Estimates for ideal, clean interfaces

formula  theory  remark  result
Cmce Ga(001) on Fddd TiSi2(111)  ML-predicted r2SCAN+rVV10  -  work of separation (WoS) 1.59 J/m²
CrB4(001) [Pnnm]/Cd(0001) [P63/mmc] interface  ML-predicted r2SCAN+rVV10  -  work of separation (WoS) 1.87 J/m²
Cr2AlC(0001) [P63/mmc]/InP(110) [F-43m] interface  ML-predicted r2SCAN+rVV10  this method failed a lab check: work of separation  work of separation (WoS) 3.08 J/m²
R-3m BaGeF6(11-20) on P63mc CdSe(10-10)  ML-predicted r2SCAN+rVV10  -  work of separation (WoS) 0.27 J/m²
Cd(0001) on SiO2(0001) (quartz structure)  ML-predicted r2SCAN+rVV10  this method failed a lab check: a work of adhesion's change between two substrates  interfacial cleavage energy 0.23 J/m²
I41md NbP(103) on Cmcm ZrSi2(021)  ML-predicted r2SCAN+rVV10  -  work of separation (WoS) 2.16 J/m²
interface between Tl(0001) and ZrO2-terminated cubic perovskite-type BaZrO3(001)  ML-predicted r2SCAN+rVV10  this method failed a lab check: a work of adhesion's change between two substrates  interfacial cleavage energy 0.59 J/m²
LiGa(110) [Fd-3m]/KPrO2(10-14) [R-3m] interface  ML-predicted r2SCAN+rVV10  this method failed a lab check: work of separation  work of separation (WoS) 0.7 J/m²
interface between Ba(110) and rutile-type MgF2(100)  ML-predicted r2SCAN+rVV10  this method failed a lab check: a work of adhesion's change between two substrates  interfacial cleavage energy 0.43 J/m²
Pm-3m Ni3Ge(100) on P63/mmc Cr2AlC(0001)  ML-predicted r2SCAN+rVV10  -  work of separation (WoS) 5.81 J/m²
Fm-3m Cu(100) on Pnma SrSnO3(010)  ML-predicted r2SCAN+rVV10  this method failed a lab check: work of separation  work of separation (WoS) 1.76 J/m²
CaZnF4(001) [I41/a]/ZnGeP2(100) [I-42d] interface  ML-predicted r2SCAN+rVV10  -  work of separation (WoS) 0.87 J/m²
Sc5Ge3(0001) [P63/mcm]/Ti5Al2C3(0001) [R-3m] interface  ML-predicted r2SCAN+rVV10  -  work of separation (WoS) 3.36 J/m²
Au(100) [Fm-3m]/TbZn(100) [Pm-3m] interface  ML-predicted r2SCAN+rVV10  -  work of separation (WoS) 3.36 J/m²
P4/mmm CoPt(101) on P42/mnm Ti2N(111)  ML-predicted r2SCAN+rVV10  -  work of separation (WoS) 4.52 J/m²
AlTaO4(010) [Pbcn]/RuSi(110) [P213] interface  ML-predicted r2SCAN+rVV10  -  work of separation (WoS) 1.25 J/m²